Estimates, from a fitted model

compound | ML-estimated band gap energy [electron-volts]
Hf0.84Co0.16O2 3.4
Dy0.2Y1.8S3 2.6
BaNa1.98Li0.02SnS4 3.2
Rb0.5Si0.2Ge0.8Pb1.75S4 2.1
Rb2Nd2Ti3O10 3.4
Fe0.1Pt0.9S2 0.9
La1.8Bi0.2S3 2.1
Bi2MgS4 1.2